Surrogate-model predictions

According to ML-estimated r2SCAN, the +1 state of Lu_i in HfO2 (P21/c) (monoclinic) has a diffusion barrier of 2.34 eV.

According to estimated HSE06, a nearest-neighbor pair of a hydrogen atom at an interstitial site and an As_Si substitution in beta-SiC (remark: shallow levels aren't counted) has a ε(+2/0) referenced to the valence band edge of 1.32 eV.